Compound, Functional, Remark, Conduction band offset (insulator minus the semiconductor) [eV]
amorphous Al2Ba2O5 on 4H-SiC, ML-r2SCAN with hybrid band edges, a learned potential made the glass; this method failed a lab check, 0.68
amorphous Sn0.8La0.2O1.9 on 4H-SiC, ML-r2SCAN with hybrid band edges, a learned potential made the glass; this method failed a lab check, -1.63
amorphous Y0.8Al0.2O1.5 on monolayer WS2, ML-r2SCAN with hybrid band edges, a learned potential made the glass; this method failed a lab check, 3.11
amorphous Si0.9Ga0.1O1.95 on GaN, ML-r2SCAN with hybrid band edges, a learned potential made the glass; this method failed a lab check, 3.47
amorphous Ba2Nb2O7 on Si, ML-r2SCAN with hybrid band edges, a learned potential made the glass; this method failed a lab check, 1.08
GaN with an a-Tm0.8Ta0.2O1.7 overlayer, ML-r2SCAN with hybrid band edges, a learned potential made the glass; this method failed a lab check; 4f levels left out, 1.63
amorphous Ta0.7Ga0.3O2.2 on monolayer WSe2, ML-r2SCAN with hybrid band edges, a learned potential made the glass; this method failed a lab check, 0.48
InP with an a-Hf0.6Y0.4O1.54N0.17 overlayer, ML-r2SCAN with hybrid band edges, a learned potential made the glass; this method failed a lab check, 2.45